These calculated values have been blurred a little, so none is exact.

Result for TiN(001)/HfO2(210) (polar orthorhombic hafnia type), approximate r2SCAN+rVV10 with HSE06 band edges level, electron barrier: about 1.8 eV.
With the approximate r2SCAN+rVV10 with HSE06 band edges functional, the electron barrier for 1L PtSe2 on a TaN(100) electrode (remark: the sheet didn't stay whole; this method failed a lab check: a barrier's change between two contacts, against spectra) works out to 0.99 eV.
The approximate r2SCAN+rVV10 with HSE06 band edges result for the electron barrier of a Mo(110) (Im-3m)/SrMg2Sb2(0001) (P-3m1) Schottky contact (remark: this method failed a lab check: a barrier's change between two metals on one substrate) is about -0.36 eV.
According to approximate r2SCAN with HSE06 band edges, the electron barrier for Sn on GaN(0001) (remark: this method failed its lab check) equals 0.87 eV.
The electron barrier obtained with approximate r2SCAN+rVV10 with HSE06 band edges for a Zr2InN(0001) (P63/mmc)/Ho2O2Se(0001) (P-3m1) Schottky contact (remark: this method failed a lab check: a barrier's change between two metals on one substrate; 4f levels left out) is about 0.83 eV.
